ML-r²SCAN predicts that Y2LaSrN (yttrium lanthanum strontium nitride) [P4/mmm, no. 123] has a maximum plasma frequency of 2.7 eV.
ML-r²SCAN predicts that Hf5In2GaSn4Te9 [P4mm, no. 99] has a maximum plasma frequency of 3.4 eV.